Surrogate-model predictions

estimated r2SCAN+rVV10 gives Co(0001) on Sn-ended Ti2SnC(0001) (211 MAX structure) (remark: this method has passed no lab check, and failed one on pairs that react) a separation work of 3.13 J/m2.
estimated r2SCAN+rVV10 predicts that ZrC(100)/TiAlN2(110) [rock salt (100)] has an ideal work of separation (W_sep) of 1.53 J/m2.